Estimates from a network trained on simulations for possibly hypothetical materials

ML-r2SCAN meta-GGA run on (100) Sn6Ag3As surface [P21/m, no. 11] finished: r2SCAN-calculated hydrogen adsorption energy ΔE_H = 0.3 eV
ML-r2SCAN meta-GGA run on Ga3NaO6 [Cm, no. 8], neutral vacancy on the O sublattice (V_O), O-rich chemical potentials finished: formation energy E_f = 0.7 eV
ML-r2SCAN+U+rVV10 run on MoBr2Cl2 [C2/m, no. 12] finished: formation energy = -0.9 eV/atom
ML-r2SCAN+U run on Bi3Mn6CaO12 [Ima2, no. 46] finished: hole effective mass = 6 m_0
ML-r2SCANh run on Tm3Cu3Bi4 [I-43d] (remark: 4f levels left out) finished: estimated band gap E_g = 0.8 eV
ML-r2SCAN+rVV10 run on a-Al19.3Hf11La7.6O62.2 (remark: a learned potential made the glass) finished: elastic modulus = 124 GPa
ML-r2SCAN meta-GGA run on O dissolved in Cu at 500 K finished: free energy of solute segregation to grain boundaries = -0.9 eV
ML-r2SCAN meta-GGA run on (110) NbGaCaBaO6 surface [F-43m, no. 216] finished: IP = 6.3 eV
ML-HSE06 + spin-orbit coupling run on AlGaAs (18.75% Al)/AlP heterostructure, (001) orientation, at the in-plane lattice constant of In0.0625Al0.9375P (remark: this method failed a lab check) finished: electron barrier from Al0.1875Ga0.8125As into AlP = -0.6 eV
ML-r2SCAN meta-GGA run on MnRuIn2 [I4/mmm], (112) surface finished: workfunction = 4.4 eV
ML-r2SCAN+rVV10 run on a-Si–La–Zr–O–N (19.3 at.% Si, 12 at.% La, 7.3 at.% Zr, 41.8 at.% O and 19.6 at.% N) (remark: a learned potential made the glass) finished: elastic modulus = 103 GPa
ML-r2SCAN+U run on Bi4Co3O6F6 [R3, no. 146] finished: electron band mass = 0.8 m_0